Predictions of a model fitted to DFT for possibly hypothetical materials:

P63/m Nb3Se4(10-10) on Cmcm ScGe(111) | ML-r²SCAN+rVV10 (remark: this method failed a lab check) | work of separation 1.34 J m⁻²